| Formula | Symmetry | Functional | Resistivity–mean free path product (ρλ) [×10⁻¹⁶ Ω m²] |
|---|---|---|---|
| Si2MoB2 | P4/mbm | ML-DFT-r2SCAN | 18 |
| Sr3Y21AlCu7Sn8 | P3m1 | ML-DFT-r2SCAN | 52 |